According to ML-DFT-r2SCAN, Sc3Pd5B2 (space group P4/mbm) has a bulk modulus K of 152 GPa.

According to ML-DFT-PBEsol, Tl27Gd26I (space group F-43m) has a bulk modulus K of 56 GPa.

According to ML-r²SCAN+rVV10, In5Ge7Se18 (space group P31m) has a bulk modulus K of 29.7 GPa.

At the ML-DFT-r2SCAN level, Ta4MoC4B (space group C2/m) shows a bulk modulus K of 321 GPa.

At the ML-r²SCAN+U level, Mg6Mn3VZn7O20 (space group Cc) shows a bulk modulus K of 155 GPa.

According to ML-r²SCAN+rVV10, Li2Sc2In2SiSe6 (space group P3) has a bulk modulus K of 32.4 GPa.

According to ML-r²SCAN+U, VTiO2 (space group P2/c) has a bulk modulus K of 180 GPa.

At the ML-r²SCAN+rVV10 level, Ag3TiTe4 (space group P-3) shows a bulk modulus K of 40.1 GPa.

According to ML-DFT-r2SCAN, Al2(SeO3)3 (space group Pnma) has a bulk modulus K of 68 GPa.

According to ML-DFT-r2SCAN, LiAgS2O5 (space group Cm) has a bulk modulus K of 30.7 GPa.

At the ML-DFT-r2SCAN level, Sr3ZrSn3RuO12 (space group P1) shows a bulk modulus K of 167 GPa.

At the ML-r²SCAN+U level, Sr4Ni2O7 (space group C2/m) shows a bulk modulus K of 112 GPa.

According to ML-DFT-r2SCAN, Y21Ta3Ga8C8 (space group P-4m2) has a bulk modulus K of 85 GPa.

At the ML-DFT-r2SCAN level, bismuth tungstate (Bi2WO6) (space group P2/c) shows a bulk modulus K of 79 GPa.

According to ML-DFT-r2SCAN, yttrium dihydride (YH2) (space group Fm-3m) has a bulk modulus K of 84 GPa.

At the ML-DFT-r2SCAN level, La8In2Ga (space group P-1) shows a bulk modulus K of 35.4 GPa.

At the ML-DFT-r2SCAN level, La21MnMo7As36 (space group C2) shows a bulk modulus K of 75 GPa.

According to ML-DFT-r2SCAN, LaRhIrAs2 (space group P4/nmm) has a bulk modulus K of 154 GPa.

At the ML-DFT-r2SCAN level, TiTaW2C4 (space group P-3m1) shows a bulk modulus K of 348 GPa.

At the ML-DFT-r2SCAN level, Hf2Sc2MoC5 (space group C2/m) shows a bulk modulus K of 226 GPa.

At the ML-DFT-r2SCAN level, Mg2Ti5N7 (space group C2/m) shows a bulk modulus K of 253 GPa.

At the ML-DFT-r2SCAN level, YSn3N (space group Pmn21) shows a bulk modulus K of 57 GPa.

At the ML-r²SCAN+rVV10 level, K5NaCd3Sn2O10 (space group P2/m) shows a bulk modulus K of 85 GPa.

At the ML-r²SCAN+rVV10 level, CaMn(BiO3)2 (space group C2/c) shows a bulk modulus K of 96 GPa.

At the ML-r²SCAN+U level, Na2ZrTiGaRhO8 (space group I222) shows a bulk modulus K of 125 GPa.

According to ML-r²SCAN+rVV10, SrPt3O6 (space group Cmmm) has a bulk modulus K of 209 GPa.

At the ML-DFT-r2SCAN level, La3Au2Bi (space group P-3m1) shows a bulk modulus K of 62 GPa.

At the ML-DFT-r2SCAN level, Y3Hf5ZrSc3Ir6 (space group R3m) shows a bulk modulus K of 126 GPa.

According to ML-DFT-r2SCAN, KAl4O(OH)3F8 (space group Cm) has a bulk modulus K of 85 GPa.

According to ML-r²SCAN+rVV10, NbCa2O3(OH)3 (space group Cm) has a bulk modulus K of 69 GPa.

According to ML-DFT-r2SCAN, BaAsO3 (space group P-1) has a bulk modulus K of 40.0 GPa.

According to ML-DFT-r2SCAN, Sr2Li3Ta6Al3W7O42 (space group P-421m) has a bulk modulus K of 175 GPa.